ML estimates for known or invented materials (not simulated directly).

| Compound | Space group | System | Theory | Remark | Result |
|---|---|---|---|---|---|
| SnF3 | Fm-3m | - | ML-DFT (r2SCAN) | - | shear modulus 14.3 GPa |
| CaPd₅C₃ (calcium palladium carbide) | P4/mmm | (102)-oriented surface | ML-DFT (r2SCAN) | - | surface energy 1.13 J/m² |
| In2(Si2O4)(SeO3)2·4H2O | P-1 | - | ML-hybrid DFT (HSE06) | - | estimated band gap 5.53 eV |
| Zn0.375Mg0.625Se0.625Te0.375/Al0.375Ga0.625As0.0625Sb0.9375 on InP(001) | - | - | ML-HSE06+SOC | this method failed a lab check | electron barrier from the first layer into the second 0.10 eV |
| Bi (01-12)/PtS₂ monolayer | - | - | ML-r2SCAN+rVV10 | - | unrelaxed work of separation 0.38 J/m² |
| CoVO₄ (cobalt vanadium oxide) | C2/m | - | ML-r2SCAN+U | without LO-TO splitting | highest zone-center phonon frequency 947 cm⁻¹ |
| YGaAl intermetallic | P-6m2 | - | ML-DFT (r2SCAN) | - | formation energy -0.66 eV per atom |
| CdAl₄P₄Se | I-4 | Vac_Se defect | ML-r2SCAN+rVV10 with HSE06 band edges | further charges may be stable | transition level above valence band (0/-1) 2.08 eV |
| Zr | P6/mmm | dilute Ga solute | ML-DFT (r2SCAN) | - | heat of solution from its element -0.85 eV |
| ω-Hf | - | dilute limit of Mn doping | ML-DFT (r2SCAN) | - | heat of solution from its element 0.48 eV |
| AgCu₂TaTe₂S₂ | P2 | Bᵢ defect | an ML model of the study of a defect (r2SCAN, against HSE06's band edges) | further charges may be stable | defect's formation energy in mid-gap, under the growth that favours it 3.82 eV |
| S₇Ir | Cm | - | ML-r2SCAN+rVV10 | - | estimated band gap 0.34 eV |
| ReGe (rhenium germanide) | P2₁3 | - | ML-DFT (r2SCAN) | - | mean linear thermal expansion at 300 K 7.4 ppm/K |
| amorphous germanium-arsenic-tellurium-sulfur (27 at.% Ge, 13 at.% As, 11 at.% Te and 49 at.% S) | - | - | an ML model of a learned potential | - | density 3.37 g/cm³ |
| B2 ErMg (110)/rhombohedral KLaO₂ (0001) | - | - | ML-r2SCAN+rVV10 | this method failed a lab check | work of separation 0.22 J/m² |
| film of MgTa on amorphous Al₂O₃, with 4.5 interfacial O atoms per nm² | - | - | ML-DFT (r2SCAN) | a learned potential made the glass | unrelaxed work of separation 2.48 J/m² |